Estimated by a model fitted to DFT

ML-HSE06 hybrid DFT predicts that the Mg<sub>Al</sub>–K<sub>i</sub> center in sapphire (alumina) (remark: shallow levels aren't counted) has a transition level below conduction band (+2/+1) of 7.97 eV.

ML-predicted HSE06 hybrid DFT predicts that the Ga<sub>In</sub>–Cr<sub>i</sub> center in bixbyite indium oxide (remark: shallow levels aren't counted) has a transition level below conduction band (+2/+1) of 0.4 eV.